Surrogate-model predictions

compound	functional	work of separation (WoS) [J/m^2]
Cmcm ZrSi2(010) on P63/mmc NiSb(10-10)	ML-estimated r2SCAN+rVV10	2.13